Q: What does ML-GGA-PBEsol give for the (0001) surface of Zr3Ta2N4 (P63/mmc)?
A: The work function is 4.39 eV.